Neural-network predictions for materials that may not exist (not calculations):

Compound & Space group & Case & Method & Remark & Result \\
\hline
Zr$_{5}$Sn$_{4}$ & P4$_{1}$2$_{1}$2 & one tin and one zirconium atom with their lattice sites swapped, charge: 0 & ML-DFT (r2SCAN) & - & swap energy ΔE$_{swap}$ for two nearby atoms 3.03 eV \\
UO$_{3}$ & P2$_{1}$2$_{1}$2$_{1}$ & (102) face & ML-DFT (r2SCAN) & - & γ$_{surf}$ 0.72 J/m2 \\
a-Si$_{0.67}$Ca$_{0.33}$O$_{1.342}$N$_{0.219}$ & - & - & ML-r2SCAN+rVV10 & a learned potential made the glass & formation energy per atom -2.84 eV atom⁻¹ \\
Zr$_{2}$Ni$_{6}$BiB$_{2}$P & Amm2 & - & ML-DFT (r2SCAN) & - & estimated band gap E$_{g}$ 0.00 eV \\